Estimates for ideal, clean interfaces

estimated r2SCAN+rVV10 predicts that CrO2(110) [P42/mnm]/V(100) [Im-3m] has a work of separation per unit area of 5.2 J m⁻².
estimated r2SCAN+rVV10 predicts that PtCoO2(01-12) [R-3m]/Ta2Se3(10-1) [P21/m] has a work of separation per unit area of 0.7 J m⁻².